Formula  Theory  Remark  Result
Rh2P(111)/In4Se3(010)  ML-r²SCAN+rVV10  this method failed a lab check  work of separation 1.02 J/m²
Mo3Mg/a-HfO2, interfacial oxygen 4.5 nm⁻²  ML-DFT-r2SCAN  a learned potential made the glass; this method failed a lab check  effective work function 3.73 eV